At the ML-r²SCAN level, BiV₃O₉·3H₂O [#174] shows an effective mass of holes of 4.1 mₑ.

At the ML-r²SCAN level, Mg13Y6F43 [R3] shows an effective mass of holes of 18.4 mₑ.

At the ML-r2SCAN+U+rVV10 level, MoSF3 [Cm] shows an effective mass of holes of 5.0 mₑ.

According to ML-r²SCAN, Ba₆O₃₇V₁₂ [#1] has an effective mass of holes of 20.5 mₑ.